Estimated by a model fitted to DFT

a Ru(10-11)/TaGe2(10-11) junction was studied in surrogate r2SCAN+rVV10, where its work of separation equals 4.4 J/m².
a HgIn(01-12)/monoclinic MoO2(10-1) junction was studied in surrogate r2SCAN+rVV10, where its work of separation equals 0.9 J/m².
Fddd SrN6(011) on R-3m NaHF2(01-12) was studied in surrogate r2SCAN+rVV10, where its work of separation equals 0.4 J/m².
a VNi3(001)/NbPd3(101) junction was studied in surrogate r2SCAN+rVV10, where its work of separation equals 4.7 J/m².
a FeNi3(111)/SrSn2As2(0001) junction was studied in surrogate r2SCAN+rVV10, where its work of separation equals 1.7 J/m².
a hexagonal Co(0001)/SeO2(100) junction was studied in surrogate r2SCAN+rVV10 (remark: this method failed a lab check: work of separation), where its work of separation equals 1.1 J/m².
Within surrogate r2SCAN+rVV10, B-terminated NbB2(0001) covered by Sr(001) (remark: this method has passed no lab check, and failed one on pairs that react) is found to have a work of separation of 2.6 J/m².
Within surrogate r2SCAN+rVV10, a Zr3AlN(021)/TiB(001) junction is found to have a work of separation of 4.5 J/m².